Output of a DFT surrogate for real and hypothetical materials

formula & theory & remark & mean coordination \\
\hline
Co–Al–Ge metallic glass (90 at.% Co, 6 at.% Al and 4 at.% Ge) & ML-r²SCAN & a learned potential made the glass & 12.5 \\
a-Sr–Sb–Te (24 at.% Sr, 24 at.% Sb and 52 at.% Te) & ML-r²SCAN+rVV10 & a learned potential made the glass & 3.8 \\
Co–Al–P metallic glass (54 at.% Co, 21 at.% Al and 25 at.% P) & ML-r²SCAN & a learned potential made the glass & 11.3 \\
a-Si$_{0.471}$C$_{0.529}$:H (30 at.% H, 2.516 g/cc) & ML-r²SCAN+rVV10 & a learned potential made the glass; the potential biases the coordination & 4.0 \\
amorphous Ba28Sb26S46 & ML-r²SCAN+rVV10 & a learned potential made the glass & 4.4 \\
Mo–Ba–Si metallic glass (41 at.% Mo, 21 at.% Ba and 38 at.% Si) & ML-r²SCAN & a learned potential made the glass & 10.4 \\
a-Si$_{0.129}$C$_{0.871}$:H (7 at.% H, 3.136 g/cc) & ML-r²SCAN+rVV10 & a learned potential made the glass; the potential biases the coordination & 3.8 \\
amorphous Sn29Te29Se42 & ML-r²SCAN+rVV10 & a learned potential made the glass & 2.9 \\
a-SiN (atomic ratio Si:N = 66:34, 2.911 g/cc) & ML-r²SCAN+rVV10 & a learned potential made the glass; the potential biases the coordination & 3.7 \\
amorphous Ni45B30P25 & ML-r²SCAN & a learned potential made the glass & 9.0 \\
amorphous hydrogen (3.289 g/cc) & ML-r²SCAN+rVV10 & a learned potential made the glass; the potential biases the coordination & 4.8 \\
Fe–Co–Mo–B metallic glass (69 at.% Fe, 13 at.% Co, 5 at.% Mo and 13 at.% B) & ML-r²SCAN & a learned potential made the glass & 12.4 \\
Fe–Ta–Co–Si metallic glass (45 at.% Fe, 15 at.% Ta, 12 at.% Co and 28 at.% Si) & ML-r²SCAN & a learned potential made the glass & 12.2 \\
amorphous Si38H30Mo27N5 at 1.951 g/cm³ & ML-r²SCAN+rVV10 & a learned potential made the glass; the potential biases the coordination & 5.1 \\
a-Sn–Ge–Te–Se (11 at.% Sn, 52 at.% Ge, 16 at.% Te and 21 at.% Se) & ML-r²SCAN+rVV10 & a learned potential made the glass & 3.3 \\
a-K–Ti–Se (47 at.% K, 13 at.% Ti and 40 at.% Se) & ML-r²SCAN+rVV10 & a learned potential made the glass & 6.4 \\
a-Sn–As–Te (10 at.% Sn, 11 at.% As and 79 at.% Te) & ML-r²SCAN+rVV10 & a learned potential made the glass & 2.5 \\
amorphous Ge40Te41Sb19 & ML-r²SCAN+rVV10 & a learned potential made the glass & 3.0 \\
Fe–Ni–Ta–P metallic glass (68 at.% Fe, 17 at.% Ni, 7 at.% Ta and 8 at.% P) & ML-r²SCAN & a learned potential made the glass & 12.5 \\
amorphous Ga6Te94 & ML-r²SCAN+rVV10 & a learned potential made the glass & 2.4 \\
a-Nb–Si (44 at.% Nb and 56 at.% Si, 2.342 g/cc) & ML-r²SCAN+rVV10 & a learned potential made the glass; the potential biases the coordination & 6.9 \\
a-Si$_{0.467}$N$_{0.533}$:H (25 at.% H, 2.262 g/cc) & ML-r²SCAN+rVV10 & a learned potential made the glass; the potential biases the coordination & 3.5 \\
a-Mg–Si–Se (16 at.% Mg, 24 at.% Si and 60 at.% Se) & ML-r²SCAN+rVV10 & a learned potential made the glass & 3.2 \\
amorphous C79N16Si5 at 2.289 g/cm³ & ML-r²SCAN+rVV10 & a learned potential made the glass; the potential biases the coordination & 2.9 \\
a-Ge–As–Te (45 at.% Ge, 7 at.% As and 48 at.% Te) & ML-r²SCAN+rVV10 & a learned potential made the glass & 3.0 \\
a-Y–H (33 at.% Y and 67 at.% H, 2.042 g/cc) & ML-r²SCAN+rVV10 & a learned potential made the glass; the potential biases the coordination & 6.1 \\
Fe–Nb–W–Ta metallic glass (67 at.% Fe, 14 at.% Nb, 12 at.% W and 7 at.% Ta) & ML-r²SCAN & a learned potential made the glass & 12.7 \\
a-Ga–Se (31 at.% Ga and 69 at.% Se) & ML-r²SCAN+rVV10 & a learned potential made the glass & 2.9 \\
a-Ca–Al–W–Ge (22 at.% Ca, 16 at.% Al, 5 at.% W and 57 at.% Ge) & ML-r²SCAN & a learned potential made the glass & 7.7 \\
a-Ti–N–H (71 at.% Ti, 4 at.% N and 25 at.% H, 2.025 g/cc) & ML-r²SCAN+rVV10 & a learned potential made the glass; the potential biases the coordination & 8.8 \\
a-Si$_{0.4}$B$_{0.6}$:H (15 at.% H, 2.037 g/cc) & ML-r²SCAN+rVV10 & a learned potential made the glass; the potential biases the coordination & 5.2 \\
Co–Y–Al–W metallic glass (71 at.% Co, 20 at.% Y, 5 at.% Al and 4 at.% W) & ML-r²SCAN & a learned potential made the glass & 12.0 \\